Calculated results with some random noise added

| crystal | symmetry | case | functional | remark | result |
|---|---|---|---|---|---|
| 4H-SiC | P63mc | P on Si's site next to vanadium (V, which isn't a vacancy) on Si's site | approximate HSE06 | at or just beyond a band edge in HSE06 | acceptor ionization energy (0/-) 3.48 eV |
| HfZrO4 | Pc | Y-on-Hf substitution adjacent to H at an interstitial site, an ordered alloy | approximate HSE06 | - | charge-neutral pair binding energy 5.1 eV |
| wurtzite AlN | P63mc | Ga_Al-Li_Al pair | approximate HSE06 | - | binding energy (positive if they attract) (between neutral defects) 0.06 eV |
| HfO2 | Pca21 | complex of substitutional F on the O sublattice and N in place of one O atom | approximate HSE06 | - | binding energy for F_O(-1) + N_O(-1) → F_O–N_O(-2) 0.02 eV |
| low quartz (SiO2) | - | complex of a C_Si substitution and a Li atom at an interstitial site | approximate HSE06 | C_Si–Li_i can rearrange into a lower defect; the host may rearrange around Li_i(-1) | stabilization energy of the pair in C_Si(0) + Li_i(-1) → C_Si–Li_i(-1) 2.29 eV |
| sapphire (Al2O3) | - | complex of Si at an Al site and Zn replacing an Al atom | approximate HSE06 | - | binding energy associated with Si_Al(+1) + Zn_Al(0) → Si_Al–Zn_Al(+1) 0.14 eV |